Calculated results with some random noise added

Crystal; Symmetry; System; Functional; Remark; Result
bixbyite scandium sesquioxide; Ia-3, No. 206; He diffusing interstitially, charge state 0; approximate DFT-r2SCAN; -; Em (3D) 1.14 eV
zinc monoxide (ZnO); -; (Mg_Zn–Mg_Zn) defect complex; approximate DFT-HSE06; -; binding energy Eb (positive means attraction) for neutral defects 0.15 eV
zinc-blende InP; F-43m; P on In's site next to Se on P's site; approximate DFT-HSE06; at or just beyond a band edge in HSE06; (3+/2+) level's depth below the conduction band minimum 1.27 eV
m-zirconium(IV) oxide; -; (H_i–Nb_Zr) defect complex; approximate DFT-HSE06; -; (0/-) level relative to the valence band maximum 4.08 eV
monoclinic hafnium(IV) oxide; -; (C_O–C_O) defect complex; approximate DFT-HSE06; a level of C_O–C_O may be missing; binding energy Eb (positive means attraction) for (C_O–C_O)^{4-} from C_O^{2-} + C_O^{2-} -0.64 eV
rutile germanium(IV) oxide; P42/mnm, No. 136; vacancy-assisted diffusion of substitutional Nb on Ge sites, charge state -3; approximate DFT-HSE06; -; migration barrier along [0 0 1] 4.62 eV
alpha-quartz SiO2; P3221; S on O's site next to S on O's site; approximate DFT-HSE06; -; binding energy Eb (positive means attraction) for (S_O–S_O)^{+} from S_O^{0} + S_O^{+} 0.5 eV
HfSiO4; I41/amd; Ti on Hf's site next to a vacancy of Hf; approximate DFT-HSE06; "the host may rearrange around Ti_Hf–v_Hf(+2); the host may rearrange around v_Hf(+2)"; binding energy Eb (positive means attraction) for (Ti_Hf–V_Hf)^{2+} from Ti_Hf^{0} + V_Hf^{2+} 0.54 eV
c-boron nitride; -; (S_N–Mg_B) defect complex; approximate DFT-HSE06; -; (+/0) level relative to the valence band maximum 0.67 eV
disilicon dinitride oxide (Si2N2O); Cmc21, No. 36; (C_N–B_Si) defect complex; approximate DFT-HSE06; B_Si–C_N can rearrange into a lower defect; binding energy Eb (positive means attraction) for (B_Si–C_N)^{0} from B_Si^{0} + C_N^{0} 0.7 eV
wurtzite AlN; P63mc; Ga on Al's site next to Li on Al's site; approximate DFT-HSE06; -; (0/-) level's depth below the conduction band minimum 4.48 eV
rocksalt titanium(IV) carbide; Fm-3m, No. 225; B diffusing interstitially; approximate DFT-r2SCAN; -; Em (3D) 1.04 eV
cadmium(II) telluride (CdTe); -; (H_i–Ga_Cd) defect complex; approximate DFT-HSE06; -; binding energy Eb (positive means attraction) for Fermi energy at the conduction band edge 1.24 eV
hafnium zirconate (HfZrO4); Pc, No. 7; (W_Hf–Al_Zr) defect complex, alloy with ordered site occupancy; approximate DFT-HSE06; -; (0/-) level relative to the valence band maximum 3.95 eV
4H-SiC; P63mc; Be on Si's site next to Cl on C's site; approximate DFT-HSE06; -; binding energy Eb (positive means attraction) for Fermi energy at the conduction band edge 1.82 eV
gallium monoarsenide (GaAs); -; (S_As–Ga_As) defect complex; approximate DFT-HSE06; -; binding energy Eb (positive means attraction) for (Ga_As–S_As)^{-} from Ga_As^{2-} + S_As^{+} 0.9 eV
cubic yttrium sesquioxide; Ia-3, No. 206; (H_i–Zr_Y) defect complex; approximate DFT-HSE06; -; (2+/0) level relative to the valence band maximum 2.96 eV
gallium mononitride (GaN); -; (H_i–In_Ga) defect complex; approximate DFT-HSE06; -; binding energy Eb (positive means attraction) for neutral defects 0.3 eV
alpha-Al2O3; R-3c; Si on Al's site next to a vacancy of O; approximate DFT-HSE06; Si_Al–v_O can rearrange into a lower defect; binding energy Eb (positive means attraction) for (Si_Al–V_O)^{+} from Si_Al^{+} + V_O^{0} 0.36 eV
2H-moly disulfide; P63/mmc, No. 194; (W_Mo–C_S) defect complex; approximate DFT-HSE06; -; (0/-) level relative to the valence band maximum 1.07 eV
hexagonal lanthanum sesquioxide; P-3m1, No. 164; Ru diffusing interstitially, charge state +2; approximate DFT-r2SCAN; "If the spin changes on the way, to 2 unpaired electrons, the barrier in r2SCAN could be as low as 2.71 eV; If the spin changes on the way, to 2 unpaired electrons, the barrier in HSE06 could be as low as 2.69 eV"; migration energy barrier Em parallel to the (0 0 1) plane 3.4 eV
elemental silicon (Si); -; (Zn_Si–Sb_Si) defect complex; approximate DFT-HSE06; at or just beyond a band edge in HSE06; (+/0) level relative to the valence band maximum -0.35 eV
c-diindium trioxide; -; (H_i–Si_In) defect complex; approximate DFT-HSE06; -; binding energy Eb (positive means attraction) for (Si_In–H_i)^{2+} from Si_In^{+} + H_i^{+} -0.32 eV
rutile tin(IV) oxide; -; (Sb_Sn–N_O) defect complex; approximate DFT-HSE06; "N_O–Sb_Sn(+6) may not be converged; the host may rearrange around N_O–Sb_Sn(+6)"; (6+/+) level relative to the valence band maximum 0.33 eV
beta-trisilicon tetranitride; -; (O_N–Al_Si) defect complex; approximate DFT-HSE06; -; binding energy Eb (positive means attraction) for Fermi energy at the valence band edge 0.86 eV
ordered zincblende InGaAs2; P-4m2, No. 115; Zr diffusing interstitially, charge state +2; approximate DFT-r2SCAN; -; migration energy barrier Em parallel to the (0 0 1) plane 1.01 eV
indium gallium zinc oxide (InGaZnO4); P2/m, No. 10; (F_i–Sn_Ga) defect complex, alloy with ordered site occupancy; approximate DFT-HSE06; -; (+/0) level relative to the valence band maximum 0.53 eV
diamond (carbon); -; (C_i–C_i) defect complex; approximate DFT-HSE06; -; binding energy Eb (positive means attraction) for (C_i–C_i)^{-} from C_i^{-} + C_i^{0} 5.65 eV
ZrSiO4; I41/amd; Hf migration by the interstitial mechanism, zircon-type, charge +2; approximate DFT-r2SCAN; In r2SCAN a form with the displaced host atom further from the guest, or the host further rearranged, lies up to 0.1 eV below the lowest compact form; migration barrier along [0 0 1] 0.08 eV
zinc telluride (ZnTe); -; Au diffusing interstitially, charge state -1; approximate DFT-r2SCAN; -; Em (3D) 0.52 eV
rhombohedral LaAlO3; R-3c; Hf on Al's site next to a vacancy of La; approximate DFT-HSE06; -; binding energy Eb (positive means attraction) for (Hf_Al–V_La)^{2-} from Hf_Al^{+} + V_La^{3-} 0.73 eV
monoclinic gallium sesquioxide; -; (S_O–C_O) defect complex; approximate DFT-HSE06; -; binding energy Eb (positive means attraction) for (C_O–S_O)^{0} from C_O^{0} + S_O^{0} 1.03 eV